Estimated by a model fitted to DFT

ML-estimated r2SCAN+rVV10 run on PbTiO3 (210) [P4mm] on a MgGeAs2 (001) [I-42d] substrate finished: work of separation W_sep = 1.22 J m-2
ML-estimated r2SCAN+rVV10 run on La2Pd2O5 (100) [P42/m] on a ZnO (0001)A [P63mc] substrate finished: work of separation W_sep = 1.58 J m-2
ML-estimated r2SCAN+rVV10 run on BaPd (010) [Cmcm] on a NiGe (101) [Pnma] substrate finished: work of separation W_sep = 1.67 J m-2
ML-estimated r2SCAN+rVV10 run on SrMg (110) [Pm-3m] on a Li (110) [Im-3m] substrate finished: work of separation W_sep = 0.95 J m-2
ML-estimated r2SCAN+rVV10 run on NdPt2 (110) [Fd-3m] on an YB12 (110) [Fm-3m] substrate finished: work of separation W_sep = 4.17 J m-2
ML-estimated r2SCAN+rVV10 run on Cmcm LaRh(010) on C2/m Nb6C5(021) finished: work of separation W_sep = 2.38 J m-2
ML-estimated r2SCAN+rVV10 run on SnSe (100) [Pnma] on a Sb2TeSe2 (0001) [R3m] substrate finished: work of separation W_sep = 0.32 J m-2
ML-estimated r2SCAN+rVV10 run on Pd13Te3 (100) [Fd-3m] on a Ca4Al6O13 (100) [I-43m] substrate (remark: this method failed a lab check: work of separation) finished: work of separation W_sep = 1.18 J m-2
ML-estimated r2SCAN+rVV10 run on Pd2Si (0001) [P-62m] on a Bi2O2Se (112) [I4/mmm] substrate (remark: this method failed a lab check: work of separation) finished: work of separation W_sep = 1.17 J m-2
ML-estimated r2SCAN+rVV10 run on Sc2S3 (001) [Fddd] on a Na2Se (111) [Fm-3m] substrate finished: work of separation W_sep = 0.49 J m-2
ML-estimated r2SCAN+rVV10 run on R-3m PtTe(0001) on Pnma NiSi(001) finished: work of separation W_sep = 1.15 J m-2
ML-estimated r2SCAN+rVV10 run on RbTmO2 (0001) [R-3m] on a CsCuO (010) [Cmcm] substrate finished: work of separation W_sep = 0.63 J m-2